Formula & Space group & System & Functional & Remark & Result \\
\hline
cubic HfVCr$_{4}$ & F$\bar{4}$3m, #216 & - & ML-r²SCAN & - & interband part of Im ε(ω) at a photon energy of 0.75 eV 26.3 \\
hexagonal BaAg$_{5}$ (0001)/HgCdS$_{2}$ (001) [P$\bar{4}$m2] [zincblende (100)] stack & - & - & ML-r2SCAN+rVV10 with HSE06 band edges & this method failed a lab check & hole injection barrier 1.44 eV \\
orthorhombic Ra$_{2}$Ti$_{4}$Al$_{4}$Ir$_{9}$Pd$_{9}$ & Cmm2, #35 & - & ML-r²SCAN & - & elastic modulus (E) 146 GPa \\
orthorhombic MgCrN$_{2}$ & Pna2$_{1}$, #33 & at 300 K & ML-r²SCAN & - & thermal diffusivity of the lattice 15.0 mm²/s \\